CaGaCoGeRu in P3m1 by ML-r2SCAN meta-GGA -> ρλ figure of merit along the worst transport axis 69 ×10⁻¹⁶ Ω m²
Be-Zn-Pd compound Be10Zn2Pd3 in I4/mmm by ML-r2SCAN meta-GGA -> ρλ figure of merit along the worst transport axis 23.6 ×10⁻¹⁶ Ω m²
Y-Pd-In compound Y2PdIn9 in P4/mmm by ML-r2SCAN meta-GGA -> ρλ figure of merit along the worst transport axis 24.1 ×10⁻¹⁶ Ω m²
Mg-Ru-Al-Zn compound Mg2Ru5AlZn2 in Pca21 by ML-r2SCAN meta-GGA -> ρλ figure of merit along the worst transport axis 38.9 ×10⁻¹⁶ Ω m²
BaLa2ScSb4 (barium lanthanum scandium antimonide) in P2/m by ML-r²SCAN+rVV10 -> ρλ figure of merit along the worst transport axis 44.6 ×10⁻¹⁶ Ω m²
Sr-Mg-Zn compound SrMgZn in P4/nmm by ML-r2SCAN meta-GGA -> ρλ figure of merit along the worst transport axis 29.9 ×10⁻¹⁶ Ω m²
Al-Ir-Au-Ag compound Al8IrAu2Ag in P2/m by ML-r2SCAN meta-GGA -> ρλ figure of merit along the worst transport axis 22.4 ×10⁻¹⁶ Ω m²
La2Sc2Te2P in I4/mmm by ML-r²SCAN+rVV10 -> ρλ figure of merit along the worst transport axis 36.7 ×10⁻¹⁶ Ω m²
CaAuGe3 in I4mm by ML-r2SCAN meta-GGA -> ρλ figure of merit along the worst transport axis 60 ×10⁻¹⁶ Ω m²
Ta-V-Mo compound TaV2Mo2 in R-3m by ML-r2SCAN meta-GGA -> ρλ figure of merit along the worst transport axis 10.1 ×10⁻¹⁶ Ω m²
La-Ni-Ir-Ga compound LaNi3IrGa in P2/m by ML-r2SCAN meta-GGA -> ρλ figure of merit along the worst transport axis 19.4 ×10⁻¹⁶ Ω m²
Sr-Ag-Sn compound Sr5Ag2Sn in I4/mcm by ML-r2SCAN meta-GGA -> ρλ figure of merit along the worst transport axis 58 ×10⁻¹⁶ Ω m²
Sc2CuSn2 in C2/m by ML-r2SCAN meta-GGA -> ρλ figure of merit along the worst transport axis 30.1 ×10⁻¹⁶ Ω m²
Sr-Fe-Sn compound Sr4Fe3Sn in P4/mmm by ML-r2SCAN meta-GGA -> ρλ figure of merit along the worst transport axis 84 ×10⁻¹⁶ Ω m²
Co-Ru-Sn compound Co4Ru15Sn in P4/mmm by ML-r2SCAN meta-GGA -> ρλ figure of merit along the worst transport axis 17.8 ×10⁻¹⁶ Ω m²
Hf3Ni2SnSb5As3 in P3m1 by ML-r2SCAN meta-GGA -> ρλ figure of merit along the worst transport axis 113 ×10⁻¹⁶ Ω m²